# Learned estimates of DFT results (not calculations)

We ran ML-r2SCAN+rVV10 on B10H16FCuTc4S2 (P1, no. 1) and found that its valence-band hole effective mass is 8 m_e.